Output of a DFT surrogate for real and hypothetical materials (not calculations)

When a-La2O3-WO3-SiO2 (32.4 mol% WO3 and 26.8 mol% SiO2, balance La2O3) is calculated with ML-r2SCAN+rVV10 (remark: a learned potential made the glass), the Young's modulus of elasticity is 66 GPa. When amorphous Ga52Al25W20Sn3 oxide is calculated with ML-r2SCAN+rVV10 (remark: a learned potential made the glass), the Young's modulus of elasticity is 84 GPa.